Estimates, from a fitted model

For each compound: ML-estimated bulk modulus [GPa]; ML-estimated Debye temperature [K]; ML-estimated indentation hardness [gigapascals]
Ti3N1.28C0.01: 192 587 10.6
Lu2BS: 112 334 7.2
Ga3Te: 43.3 220 1.29
LaMn0.53Ga0.47O3: 162 426 9.9
ZnV2P2H8O14: 53 471 3.92
K1.61Na0.39MgC2O6: 55 455 3.07
Ho2Ir1.7Se0.3O7: 185 370 10.6
Ni3YB: 150 406 7.7
Gd0.92Yb0.08Pd3B0.44: 147 249 4.33
CoV: 199 415 5.1
Sc0.25Zr0.4F3.75: 18.3 270 2.02
MgNi2Sr2: 39.5 232 2.45
Co0.06Ir0.94O2: 295 431 15.4
tetragonal TiEu12 (I4/mmm, tetragonal): 13.3 120 0.307
Li2Si2CO6: 59 589 5.4
NdMnAsO0.97F0.03: 74 287 4.45
AgSb2Cl7: 18.5 155 0.56
Pd3Ni: 186 311 1.41
Y21NbTe6Au6: 65 221 3.48
CrGe2Ho6O16: 143 404 8.9
Ru3Al7: 170 522 7.7
Zn2EuHo2P2As2: 66 269 4.33
Fe4ErSb12: 91 302 4.16
Mg0.41Fe0.59O: 155 588 6.3
Na6CrO6: 45.7 404 2.63
Al0.89B1.9P0.1: 169 896 14.6
cubic Ba0.8La0.2FeO2.833 (Pm-3m, cubic): 143 449 8.5
Ni7P4Pd3O20: 120 466 7.6
Pd3Bi2Sr: 80 173 2.74
CdGe3Te4: 39.2 198 1.27
BiC4NO5: 23.2 238 2.63
SbTe: 38.0 172 0.75